Surrogate-model predictions for known or invented materials (not first-principles results)

At the ML-r2SCAN+U level, orthorhombic BiLi₅F₈ (Cmmm, #65) shows a pressure coefficient of the band gap dE_g/dP of 11 meV/GPa. At the ML-r2SCAN+U level, NiAlBO4 (Pnma) shows a pressure coefficient of the band gap dE_g/dP of 9 meV/GPa. At the ML-DFT (r2SCAN) level, hexagonal ZnNiS₂ (P6₃/mmc, #194) shows a pressure coefficient of the band gap dE_g/dP of -36 meV/GPa. According to ML-DFT (r2SCAN), triclinic In₈V₇AsO₃₂ (P1̄, #2) has a pressure coefficient of the band gap dE_g/dP of 12 meV/GPa. According to ML-DFT (r2SCAN), rhombohedral Cu₃Rb₃P₂ (R3̄m, #166) has a pressure coefficient of the band gap dE_g/dP of -47 meV/GPa. At the ML-r2SCAN+rVV10 level, BaClF (P4/nmm) shows a pressure coefficient of the band gap dE_g/dP of -43 meV/GPa. At the ML-r2SCAN+rVV10 level, monoclinic Al₃CsS₅ (P2₁/c, #14) shows a pressure coefficient of the band gap dE_g/dP of 18 meV/GPa. According to ML-DFT (r2SCAN), triclinic CuBaF₆ (P1̄, #2) has a pressure coefficient of the band gap dE_g/dP of -15 meV/GPa. At the ML-DFT (r2SCAN) level, ZnRu2O6 (P42/mnm) shows a pressure coefficient of the band gap dE_g/dP of -10 meV/GPa. According to ML-r2SCAN+rVV10, monoclinic AgGeSbS (Cc, #9) has a pressure coefficient of the band gap dE_g/dP of 54 meV/GPa. At the ML-r2SCAN+U+rVV10 level, triclinic C₅H₆Cl₂FeO₆ (P1̄, #2) shows a pressure coefficient of the band gap dE_g/dP of -62 meV/GPa. According to ML-r2SCAN+U, monoclinic Ra₂MnO₆H₆ (P2₁/c, #14) has a pressure coefficient of the band gap dE_g/dP of 74 meV/GPa.